A fitted model's guesses for real and hypothetical materials (not calculations)

ML-r2SCAN with hybrid band edges run on amorphous Si0.3Hf0.7O2 in contact with Si (remark: a learned potential made the glass; this method failed a lab check) finished: ΔEc (Hf0.7Si0.3O2 minus Si) = 1.76 eV
ML-r2SCAN with hybrid band edges run on amorphous Al0.9Hf0.1O1.55 in contact with GaAs (remark: a learned potential made the glass; this method failed a lab check) finished: ΔEc (Al0.9Hf0.1O1.55 minus GaAs) = 2.31 eV
ML-r2SCAN with hybrid band edges run on amorphous Y0.6Si0.4O1.46N0.16 on GaN (remark: a learned potential made the glass; this method failed a lab check) finished: ΔEc (Y0.6Si0.4O1.46N0.16 minus GaN) = 2.30 eV
ML-r2SCAN with hybrid band edges run on amorphous Zr0.9Ta0.1O2.05 in contact with 4H-SiC (remark: a learned potential made the glass; this method failed a lab check) finished: ΔEc (Zr0.9Ta0.1O2.05 minus 4H-SiC) = 0.30 eV